ML-r2SCAN0 gives Ba2Sr(BO3)2 (space group C2/c) an electronic permittivity of 2.8. ML-r2SCAN+U and HSE06 gives SrNi2V2O8 (space group R-3) an electronic permittivity of 4.1. ML-DFT-HSE06 predicts that CsY2ScTe3Se2 (space group P-1) has an electronic permittivity of 5.9. ML-DFT-r2SCAN predicts that ScAl2SbS5 (space group Cmc2_1) has an electronic permittivity by r2SCAN of 6.9. ML-DFT-r2SCAN predicts that Cs4RbNaAs2 (space group P-6m2) has an electronic permittivity by r2SCAN of 6.6. ML-DFT-HSE06 predicts that In3BaI7 (space group Cm) has an electronic permittivity of 5.2. ML-r2SCAN and r2SCAN+rVV10 gives Y2TeO6 (space group P321) an electronic permittivity of 3.6. ML-DFT-HSE06 predicts that BaSrGeS4 (space group P2_1/m) has an electronic permittivity of 4.5. ML-HSE06, on the structure from r2SCAN gives PaCoGe (space group F-43m) an electronic permittivity in HSE06 of 23. ML-DFT-r2SCAN gives Zn5Cd5Te2Se5S3 (space group C2) an electronic permittivity of 6.5. ML-DFT-r2SCAN gives SiH8C6N4F6 (space group Pm) an electronic permittivity by r2SCAN of 2.3. ML-r2SCAN and HSE06 gives Ba2GeO3 (space group P6_3) an electronic permittivity of 3.8. ML-PBEsol+U gives Cr14MoO24 (space group P-1) an electronic permittivity of 7.5. ML-PBEsol+U predicts that CaRhRuO6 (space group P312) has an electronic permittivity of 16. ML-DFT-r2SCAN predicts that RaHo2PdO5 (space group P4/mbm) has an electronic permittivity of 5.1. ML-DFT-r2SCAN gives SmHgW2O8 (space group P-1) an electronic permittivity by r2SCAN of 4.2.